| Formula | Space group | Case | Theory | Remark | Result |
|---|---|---|---|---|---|
| Ga2Rh5Ge | #55 | - | ML-r2SCAN | - | bulk modulus 219 GPa |
| MgB7Mo6S8N11 | #143 | - | ML-HSE06 | - | estimated electronic band gap 1.37 eV |
| Ca4PbO6 | R-3c | - | ML-HSE06 | - | estimated electronic band gap 3.72 eV |
| Ag21As3Pd17Au3 | #26 | - | ML-PBEsol | - | bulk modulus 145 GPa |
| Ga3AlScN5 | #8 | C_N | ML-r2SCAN with HSE06 band edges | further charges may be stable | (+/0) level relative to the valence band maximum 0.50 eV |
| a-N0.9Nb0.1O2.5 on gallium nitride | - | - | ML-r2SCAN with hybrid band edges | a learned potential made the glass; this method failed a lab check | CBO (N0.9Nb0.1O2.5 relative to GaN) 2.29 eV |
| C17H15O3 | P-1 | - | ML-r2SCAN+rVV10 | - | conduction-band effective mass 7.0 m_e |
| Cu6GaCdMg3Ca2 | #164 | - | ML-r2SCAN | - | estimated electronic band gap 0.00 eV |
| (11-20) Zn6DyPr2P11 surface | #167 | - | an ML model of the study of adsorption in HSE06+D4 (starting from r2SCAN's structures) | - | sulfur adsorption energy E_ads at the HSE06-D4 level -1.18 eV |
| HfIn2Te4 | #164 | neutral V_Te, Te-rich | ML-r2SCAN+rVV10 | - | defect formation energy 2.01 eV |
| As0.47Te0.21S0.17Se0.15 glass | - | - | ML-r2SCAN with HSE06's shift | a learned potential made the glass; this method failed a lab check | estimated Tauc-plot optical bandgap 1.09 eV |
| CoAl on AlN(0001) | - | - | ML-r2SCAN | - | interface energy E_int 2.24 J m-2 |
| (1 0 0) NbZnLiO4 surface | #95 | from the bulk band edges | ML-r2SCAN | - | E_vac − E_VBM 6.51 eV |
| zirconium aluminum silicon oxynitride glass (Zr0.57Al0.35Si0.08O0.627N0.798) | - | - | ML-r2SCAN+rVV10 | a learned potential made the glass | formation energy E_f -2.31 eV/atom |
| amorphous Sb17S15Se65Te3 | - | - | ML-r2SCAN with HSE06's shift | a learned potential made the glass; this method failed a lab check | estimated Tauc-plot optical bandgap 1.27 eV |
| La5Zn2O2 | P4/mbm | - | ML-r2SCAN+rVV10 | - | E_form -1.50 eV/atom |
| CoCs4O4 | #121 | - | ML-r2SCAN+U | - | conduction-band effective mass 14.7 m_e |
| (1 0 0) Mg8InLi6Br24 surface | #5 | - | ML-r2SCAN | - | E_vac − E_VBM 5.61 eV |
| β-Al0.5Ga1.5O3/β-Al0.25In0.25Ga1.5O3 on β-Al0.25Ga1.75O3(010) | - | - | an ML model of a dielectric-dependent hybrid + spin-orbit coupling | this method failed a lab check | CBO (β-Al0.25In0.25Ga1.5O3 − β-Al0.5Ga1.5O3) -0.51 eV |
| Zn3AuSr | #42 | - | ML-r2SCAN | - | bulk modulus 60 GPa |
| Al | Fm-3m | dilute Ta solute | ML-r2SCAN | - | heat of solution with respect to the pure elemental solute -0.74 eV |
| Ga4CdSb4Se | #160 | V_Ga, in the growth that favours it most | ML-r2SCAN with HSE06 band edges | further charges may be stable | ΔHf (EF = E_VBM + Eg/2) 1.57 eV |
| Ba3AgSn3 | C2/m | - | ML-PBEsol | - | shear modulus μ 19.7 GPa |
| TaRh3 on diamond(111) | - | - | ML-r2SCAN with HSE06 band edges | this method failed a lab check | n-type SBH 4.26 eV |